# Surrogate-model predictions for possibly hypothetical materials

compound, space group, case, theory, remark, result
Ni3In2Rh3O12, "R3, No. 146", "paired Ni-on-In and In-on-Ni antisites, charge: 0", ML-r²SCAN, -, energy to exchange two nearby atoms 0.4 eV
Ca2CoSeO6 (001), "P2_1/c, No. 14", -, ML-r2SCAN+U, -, surface energy 1.3 J/m2
TaMoN–3C-SiC(110) interface, -, -, ML-r2SCAN with HSE06 band edges, this method failed a lab check, electron barrier 0.5 eV
Mg5As4, "Cmce, No. 64", -, ML-HSE06, -, electronic permittivity 10
NdCrSe3, "Pnma, No. 62", -, ML-r²SCAN, -, hole mass 0.5 m_e
Sb2RuSi6, "Fddd, No. 70", -, ML-r²SCAN, -, predicted band gap 0.0 eV
PbNb15N20, "Cm, No. 8", -, ML-r²SCAN, -, plasma frequency 2.3 eV
MgBe2Se3, "Fdd2, No. 43", "vacancy on the Mg sublattice (V_Mg), Δμ at the growth limit of lowest defect ΔHf", ML-r2SCAN with HSE06 band edges, further charges may be stable, formation energy with Fermi level in mid gap 0.5 eV
ZnMn3F8, C222, -, ML-r2SCAN+U and HSE06, -, static dielectric constant 7
In3AsSe7, "R3, No. 146", -, ML-r2SCAN+rVV10, -, formation energy -0.4 eV/atom
ZrIr2–F-terminated diamond(100) interface, -, -, ML-r²SCAN, -, interface energy -1.6 J/m²
Ag2SiS3, "P2_1/c, No. 14", "vacancy-mediated Ag self-diffusion, ion charge: 1, path: the easiest", ML-HSE06 on a learned potential's paths, -, migration barrier 0.2 eV
LaGa0.25In0.75O3/KTa0.75Sb0.25O3 on KNbO3(001), -, -, an ML model of a dielectric-dependent hybrid with spin–orbit coupling, this method failed a lab check, hole barrier from the first layer into the second 0.5 eV
Zn4Be3Se3O12Te, "P-43n, No. 218", -, ML-r²SCAN, -, bulk modulus 79 GPa
Sn5Si2S3 (001), "C2/m, No. 12", -, ML-r²SCAN, -, surface energy 0.2 J/m2
"a-In–Se–S (15 at.% In, 52 at.% Se and 33 at.% S)", -, -, ML-r²SCAN, a learned potential made the glass, static dielectric constant 11
LiMgGa2 (110), "F-43m, No. 216", -, ML-r2SCAN+rVV10, -, surface energy 0.7 J/m2
Cu2TaPtF11, "Cm, No. 8", -, ML-HSE06, -, predicted band gap 2.1 eV
Sc4RuAg, "P4/mmm, No. 123", -, ML-r²SCAN, -, formation energy -0.3 eV/atom
CaSiO2, "I-42d, No. 122", "neutral vacancy on the O sublattice (V_O), O-rich regime", ML-r²SCAN, -, formation energy 5.6 eV
GaSb(110)/LuNiSb(110) heterojunction, -, -, ML-r2SCAN+rVV10 with HSE06 band edges, -, valence offset (film less substrate) -0.3 eV
Nb6GaSn (011), "Amm2, No. 38", -, ML-r²SCAN, -, work function 4.0 eV
Ti5W4Mn, "P4/mmm, No. 123", -, ML-r²SCAN, -, bulk modulus 166 GPa
Rb3La(PO4)2, "P-3m1, No. 164", "neutral vacancy on the O sublattice (V_O), O-rich regime", ML-r²SCAN, -, formation energy 5.0 eV
Ag8W7 (100), "P4_2/mnm, No. 136", -, ML-r²SCAN, -, surface energy 1.5 J/m2
Ca9Ge3O2, "P-3m1, No. 164", -, ML-r²SCAN, -, mean lattice thermal conductivity with one isotope of each element at 300 K by the Boltzmann equation in r2SCAN 3.1 W/(m K)
film of AlTaO4 on 3C-SiC, -, -, ML-r2SCAN with hybrid band edges, a learned potential made the glass; this method failed a lab check, electron barrier 1.7 eV
TaN-ended ε-Fe2N-type Ta2N(−12−11)/Ni(001) interface, -, -, ML-r2SCAN+rVV10, this method failed a lab check, work of separation 4.6 J/m²
ThNiSn(110)/Ba2TiO4(10-1) heterojunction, -, -, ML-r2SCAN+rVV10 with HSE06 band edges, -, valence offset (film less substrate) 4.0 eV
Ca4In2Si2O11, "C2, No. 5", -, ML-r²SCAN, -, mean lattice thermal conductivity with one isotope of each element at 300 K by the Boltzmann equation in r2SCAN 1.6 W/(m K)
La2Cu2O2TeS, P4mm, F on O's site, ML-r2SCAN with HSE06 band edges, further charges may be stable, transition level above valence band (0/-1) 2.2 eV
LiAlMo4O8, P63mc, -, ML-r2SCAN+U, without LO-TO splitting, highest zone-center phonon 740 cm-1